Machine-learning estimates, not calculations

compound	functional	work of separation [J/m^2]
NaInS$_{2}$(10$\bar{1}$4)/NaCl(100)	estimated r2SCAN+rVV10	0.61
YIr$_{2}$(110)/ThN(100)	estimated r2SCAN+rVV10	3.49
MoB$_{2}$(01$\bar{1}$2)/NdCd(110)	estimated r2SCAN+rVV10	2.78
Tb(0001)/δ-NbN(100)	estimated r2SCAN+rVV10	2.91